Estimates for ideal, clean interfaces

ML-predicted r²SCAN+rVV10 run on hexagonal NbSi2(0001)/cubic BeTe(100) interface (remark: this method failed a lab check: work of separation) finished: work of separation W_sep = 1.6 J/m²
ML-predicted r²SCAN+rVV10 run on cubic Co2MnSi(110)/cubic SiGe(110) interface (remark: this method failed a lab check: work of separation) finished: work of separation W_sep = 3.3 J/m²